Predictions of a model fitted to DFT for materials that may not exist (not simulated directly).

PbSe (110) covered by Mg$_{4}$Nb$_{2}$O$_{9}$ (0001)
functional: ML-r2SCAN+rVV10 with HSE06 band edges
valence offset (film less substrate): -2.94 eV

lithium palladium phosphide (Li$_{2}$Pd$_{6}$P) (No. 139)
functional: ML-DFT (r2SCAN)
bulk modulus: 134 GPa

melt-quenched amorphous 25.3Bi$_{2}$O$_{3}$–42.7WO$_{3}$–24TiO$_{2}$–8La$_{2}$O$_{3}$ (mol%)
functional: ML-r2SCAN+rVV10
remark: a learned potential made the glass
formation energy: -2.35 eV/atom

ZnGa$_{2}$O$_{4}$ (110) with a Mg$_{4}$Ta$_{2}$O$_{9}$ (0001) overlayer, fit 2
functional: ML-r2SCAN+rVV10
remark: this method failed a lab check
work of separation: 1.44 J/m²